Estimated by a model fitted to DFT

Crystal  Functional  Remark  Ideal work of separation [J/m²]
CdZnTe2(001) [zincblende (100)] covered by ScAl3(100)  estimated r2SCAN+rVV10  this method failed a lab check: work of separation  0.9
P63/mmc Tc(10-10) on C2/c BiVO4(11-1)  estimated r2SCAN+rVV10  this method failed a lab check: work of separation  1.54
Li(110) on NiGe(011) (MnP structure)  estimated r2SCAN+rVV10  this method has passed no lab check, and failed one on pairs that react  2.28
Ti3InN(110) covered by NbAs(001)  estimated r2SCAN+rVV10  -  4.16
Ti5Se4(110) covered by TiTc(100)  estimated r2SCAN+rVV10  -  2.46
MnIr(110) covered by PrMg(100)  estimated r2SCAN+rVV10  -  3.13
SrNb4O6(001) covered by ScPt3(100)  estimated r2SCAN+rVV10  -  2.4
Na3P(10-10) covered by Ni(111)  estimated r2SCAN+rVV10  this method failed a lab check: work of separation  1.32
OsAl2(110) covered by CuAu3(110)  estimated r2SCAN+rVV10  this method failed a lab check: work of separation  2.83
Cu3Au(100) covered by WSi2(001)  estimated r2SCAN+rVV10  -  3.83
BaF2(111) covered by GdGaO3(001)  estimated r2SCAN+rVV10  -  1.2
OsAl2(001) covered by Pd(111)  estimated r2SCAN+rVV10  this method failed a lab check: work of separation  4.58
interface between Ta(110) and ReB2(10−10)  estimated r2SCAN+rVV10  this method has passed no lab check, and failed one on pairs that react  5.98
YZn(100) covered by Cu(110)  estimated r2SCAN+rVV10  -  3.44
Fm-3m Al(111) on P4/nmm CuMnAs(100)  estimated r2SCAN+rVV10  -  2.09
V3Ge(110) covered by ZrRu(100)  estimated r2SCAN+rVV10  -  5.46
ScAl3(100) covered by CoSn2(101)  estimated r2SCAN+rVV10  -  1.74
Al(111) covered by PtAl(100)  estimated r2SCAN+rVV10  -  2.62
interface between Be(0001) and B-terminated VB2(0001)  estimated r2SCAN+rVV10  this method has passed no lab check, and failed one on pairs that react  3.27
Rh(111) covered by IrO2(101)  estimated r2SCAN+rVV10  -  3.2
Im-3m W(111) on R-3m Ba2PCl(0001)  estimated r2SCAN+rVV10  this method failed a lab check: work of separation  0.83
Cu3Sn(100) covered by Ac(111)  estimated r2SCAN+rVV10  -  2.21
monoclinic Ga2O3(100) covered by TiB2(10-12)  estimated r2SCAN+rVV10  this method failed a lab check: work of separation  1.79
Pm-3m PrHg(110) on R-3m B13C2(01-15)  estimated r2SCAN+rVV10  -  2.82